# Estimates from a network trained on simulations for real and hypothetical materials (not simulated directly)

Task: estimate the ML-r2SCAN result for Ag$_4$Pd$_2$Ca$_3$ in C2/m.
Answer: Drude plasma energy ħΩ_p 4.7 eV

Q: What does ML-r2SCAN give for Cu$_3$Ti$_4$Th$_3$Si$_5$Te$_7$ in P4/n?
A: The Drude plasma energy ħΩ_p is 2.0 eV.

Q: What does ML-r2SCAN give for Ba2Sr2In in I4/mmm?
A: The Drude plasma energy ħΩ_p is 2.2 eV.

Q: What does ML-r2SCAN give for Ir$_2$Ag$_2$In$_2$Y$_5$ in Pbam?
A: The Drude plasma energy ħΩ_p is 2.9 eV.